Surrogate-model predictions

crystal & symmetry & case & functional & remark & result \\
\hline
m-HfO₂ & - & manganese–lanthanum complex (Mn(Hf)–La(Hf)) & surrogate HSE06 hybrid DFT & shallow levels aren't counted & transition level ε(-2/-3) measured from the VBM 3.22 eV \\
cubic C & Fd3̄m & hydrogen–gallium complex (Hᵢ–Ga(C)) & estimated HSE06 hybrid DFT & - & Eb (neutral pair from neutral constituents, isolated defects minus complex) 3.13 eV \\